# Estimates from a network trained on simulations for possibly hypothetical materials (not simulated directly)

ML-r²SCAN+rVV10 with HSE06 band edges predicts that the ZrTe2/ML InSe junction (remark: this method failed a lab check) has a ΦBn of 0.95 eV. ML-r²SCAN gives Ga2AsP(001) with a HfB2 overlayer a specific interface energy γi of 1.69 J m⁻². ML-r²SCAN with HSE06 band edges gives diamond(100) with a ZrRh3 overlayer (remark: this method failed a lab check) a ΦBn of 4.29 eV. ML-r²SCAN+D4 predicts that TiHf5Te4 (No. 65) has an incompressibility of 55 GPa. ML-r²SCAN+rVV10 predicts that La14Ba7Si7SN14O22 (No. 2) has an effective mass of holes of 4.2 mₑ. ML-r²SCAN gives non-crystalline 47ZnO·30SiO2·23HfO2 (remark: a learned potential made the glass) a static dielectric constant of 11.1. ML-r²SCAN predicts that Sr2Mg3Pd2 (C2/m) has an estimated VBM–CBM gap of 0.00 eV. ML-r²SCAN+rVV10 gives CdMgTe2 (No. 8) a CBM effective mass of 0.168 mₑ. ML-GGA-PBEsol gives the (210) surface of Ti3Si (Pm-3n) a surface energy per unit area of 2.15 J m⁻². ML-r²SCAN+rVV10 predicts that non-crystalline Ta23Te70Se7 (remark: a learned potential made the glass) has a formation energy of -0.23 eV/atom. ML-r²SCAN+rVV10 with HSE06 band edges gives the point defect Hf_i in Ni4Hf3As4 (No. 121) (at the chemical potential limit most favorable to the defect) (remark: further charges may be stable) a midgap formation energy of 4.83 eV. ML-r²SCAN+rVV10 with HSE06 band edges predicts that P41212 TeO2(110) on P2/c LuTaO4(010) has a valence-band edge of TeO2 above that of LuTaO4 of 1.50 eV. ML-r²SCAN gives Sr and O on each other's sites in Sr4GdSn11O16 (P1) (charge: 0) a defect formation energy E_form of a closely spaced antisite pair of 4.50 eV. ML-r²SCAN predicts that Cr solute in Pt at 700 K has a free energy of solute segregation to grain boundaries of 0.07 eV. ML-r²SCAN gives SrPdRuGe2 (I-4m2) an incompressibility of 89 GPa. ML-r²SCAN+rVV10 gives Ge4TeO3 (R3m) an average linear thermal expansivity at T = 300 K of 13.9 ×10⁻⁶ K⁻¹. an ML model of a learned potential gives non-crystalline Mg0.66Si0.31Ti0.03O0.893N0.298 a ρ_mass of 2.88 g cm⁻³. ML-r²SCAN+rVV10 gives C17H8Br2S3 (C2/c) a CBM effective mass of 4.2 mₑ. ML-HSE gives the MnTi2O4·2H2O (001) surface (No. 15) (from the bulk band edges) a VBM depth below vacuum of 4.86 eV. ML-r²SCAN+rVV10 predicts that the Mg(10-10)/ML MoS2 junction has an ideal work of separation (unrelaxed) of 0.66 J m⁻². an ML model of a dielectric-dependent hybrid+SOC gives a PbSnO3/CaMnO3 heterostructure, (001) orientation, at the in-plane lattice constant of KTa0.25Nb0.75O3 (remark: this method failed a lab check) a conduction-band edge of CaMnO3 above that of PbSnO3 of -0.29 eV. ML-HSE gives NiHgCs2I6 (No. 139) an estimated VBM–CBM gap of 1.43 eV. ML-r²SCAN+rVV10 gives the (101) surface of CuMg2GaTe4 (I-42m) (from the bulk band edges) a VBM depth below vacuum of 5.25 eV. ML-HSE predicts that MoCaO4 (No. 141) has an estimated VBM–CBM gap of 5.26 eV. ML-r²SCAN+rVV10 with HSE06 band edges gives the TiS2/ML WSe2 junction (remark: this method failed a lab check) a ΦBn of 1.91 eV. ML-r²SCAN+rVV10 gives bilayer Nb2Se3 (remark: this method failed a lab check) a reversible work of separation per unit interface area of 0.373 J m⁻². ML-r²SCAN gives the PdSrGe3 (100) surface (No. 107) a WF of 3.82 eV. ML-r²SCAN predicts that GeC (No. 225) has an estimated VBM–CBM gap of 0.00 eV. an ML model of a learned potential gives amorphous Ge27Ga20Te30Se23 a ρ_mass of 5.02 g cm⁻³. ML-HSE predicts that the Ca2OClF (101) surface (No. 119) (from the bulk band edges) has a VBM depth below vacuum of 6.33 eV. an ML model of a learned potential gives amorphous Si96Sc4 oxynitride with 5% N a ρ_mass of 2.28 g cm⁻³. ML-r²SCAN predicts that amorphous Se oxynitride with 35% N (remark: a learned potential made the glass) has a formation energy of -1.00 eV/atom.